Estimates for ideal, clean interfaces

1. IrO2(100) on a CrO2(101) substrate: ML-estimated r2SCAN+rVV10 work of separation 3.58 J/m²
2. Be(0001) bonded to rock salt-type CaO(110): ML-estimated r2SCAN+rVV10 (remark: this method failed a lab check: a work of adhesion's change between two substrates) work of separation 1.83 J/m²
3. Ce(001) bonded to MnP-type NiSi(011): ML-estimated r2SCAN+rVV10 (remark: this method has passed no lab check, and failed one on pairs that react) work of separation 3.34 J/m²
4. monoclinic MoO2(100) on a CoSi2(111) substrate: ML-estimated r2SCAN+rVV10 work of separation 1.7 J/m²